Surrogate-model predictions

{"compound": "monoclinic HfO2", "space_group": "P21/c", "system": "Sn on Hf's site next to interstitial Ni", "method": "ML-predicted HSE06", "association energy for Sn_Hf[0] + Niᵢ[0] → (Sn_Hf–Niᵢ)[0] (isolated defects minus complex) [eV]": 0.39}
{"compound": "4H-SiC", "system": "Cl-for-C substitution paired with a Ni-for-Si substitution", "method": "estimated HSE06", "association energy for Cl_C[+] + Ni_Si[2-] → (Cl_C–Ni_Si)[-] (isolated defects minus complex) [eV]": 2.64}
{"compound": "GaN", "system": "As-for-N substitution paired with an Y-for-Ga substitution", "method": "ML-HSE06", "association energy for As_N[+] + Y_Ga[0] + h⁺ → (As_N–Y_Ga)[2+] (isolated defects minus complex) [eV]": -0.04}
{"compound": "HfZrO₄", "space_group": "Pc", "system": "Li-for-Zr substitution paired with a H interstitial defect, long-range-ordered alloy", "method": "ML-estimated HSE06", "association energy for neutral defects (isolated defects minus complex) [eV]": 5.15}
{"compound": "bixbyite In2O3", "space_group": "Ia-3", "system": "P on In's site next to Si on In's site", "method": "estimated HSE06", "association energy for neutral defects (isolated defects minus complex) [eV]": 0.84}
{"compound": "m-ZrO₂", "system": "Zr vacancy defect paired with a Li interstitial defect", "method": "ML-estimated HSE06", "association energy for Fermi level at the host's own trapped hole's level (isolated defects minus complex) [eV]": 1.72}
{"compound": "Si", "system": "substitutional Bi paired with a Mn interstitial defect", "method": "ML-estimated HSE06", "association energy for Bi_Si[0] + Mnᵢ[0] → (Bi_Si–Mnᵢ)[0] (isolated defects minus complex) [eV]": 0.44}
{"compound": "diamond (C)", "system": "substitutional Zn paired with a H interstitial defect", "method": "ML-HSE06", "association energy for Zn_C[0] + Hᵢ[0] → (Zn_C–Hᵢ)[0] (isolated defects minus complex) [eV]": 3.31}